An isolated Ga solute atom in alpha-wolfram was studied in ML-r2SCAN meta-GGA, where its E_sol relative to the pure solute element equals 0.75 eV.

a Hf5Si3/In2AsP (001) Schottky contact was studied in ML-r2SCAN meta-GGA, where its interfacial energy equals 0.00 J/m².

Hg4Ni4Sr4O3F18 (space group #227) was studied in ML-r2SCAN meta-GGA, where its bulk modulus B equals 96 GPa.

the AlAsP (56.25% P)/InAlAs (50% In) heterojunction (substrate: AlAs0.3125P0.6875(001)) was studied in ML-HSE06 with spin–orbit coupling (remark: this method failed a lab check), where its E_c(In0.5Al0.5As) - E_c(AlAs0.4375P0.5625) equals 0.14 eV.